crystal  theory  remark  work of separation (WoS) [J/m2]
Al<sub>3</sub>Sc(111)/Sb<sub>2</sub>O<sub>3</sub>(100)  ML-r2SCAN+rVV10  this method failed a lab check  0.40
Sn(100)/PbO(001)  ML-r2SCAN+rVV10  this method failed a lab check  0.36
Mo(110)/baddeleyite-structured ZrO<sub>2</sub>(−111)  ML-r2SCAN+rVV10  this method failed a lab check  1.85
Y(0001)/ZnO(11−20)  ML-r2SCAN+rVV10  this method failed a lab check  3.05
Ir(001)/Mo<sub>2</sub>B(101)  ML-r2SCAN+rVV10  this method failed a lab check  5.75
TiN(001)/KMgF<sub>3</sub>(110)  ML-r2SCAN+rVV10  this method failed a lab check  0.63
Rh(111)/TaSi<sub>2</sub>(10−11)  ML-r2SCAN+rVV10  this method failed a lab check  4.79
Ag(001)/NaCl(110)  ML-r2SCAN+rVV10  this method failed a lab check  0.46
CuPd(110) on O-ended PtCoO2(01−11) (delafossite structure)  ML-r2SCAN+rVV10  this method failed a lab check  2.31
Sr(111)/β-silicon nitride-structured Si<sub>3</sub>N<sub>4</sub>(0001)  ML-r2SCAN+rVV10  this method failed a lab check  1.89
Pt(111)/Sn-terminated Zr<sub>2</sub>SnC(0001)  ML-r2SCAN+rVV10  this method failed a lab check  3.75
Pd(001) on TiO2(110) (rutile structure)  ML-r2SCAN+rVV10  this method failed a lab check  1.23
Ce(111)/IrO<sub>2</sub>(100)  ML-r2SCAN+rVV10  this method failed a lab check  5.59
Pd(111) on Ni2Si(101) (Co2Si structure)  ML-r2SCAN+rVV10  this method failed a lab check  3.97
Mo(110)/Ti-terminated Ti<sub>2</sub>GaC(0001)  ML-r2SCAN+rVV10  this method failed a lab check  5.18
Tl(0001)/Hf-terminated SrHfO<sub>3</sub>(010)  ML-r2SCAN+rVV10  this method failed a lab check  0.64
In(101)/LaB<sub>6</sub>(111)  ML-r2SCAN+rVV10  this method failed a lab check  0.94
In(101) on Li2SiO3(100) (lithium metasilicate structure)  ML-r2SCAN+rVV10  this method failed a lab check  0.35
Cd(0001)/MgF<sub>2</sub>(110)  ML-r2SCAN+rVV10  this method failed a lab check  0.39
CuAu(101)/TaC(001)  ML-r2SCAN+rVV10  this method failed a lab check  2.13
Ir(001) on CoSi2(110) (fluorite structure)  ML-r2SCAN+rVV10  this method failed a lab check  5.26
TiN(001)/YVO<sub>4</sub>(100)  ML-r2SCAN+rVV10  this method failed a lab check  0.93
Pd(001)/tetragonal zirconia-structured HfO<sub>2</sub>(001)  ML-r2SCAN+rVV10  this method failed a lab check  1.31
Os(0001) on BiOCl(001) (matlockite structure)  ML-r2SCAN+rVV10  this method failed a lab check  0.52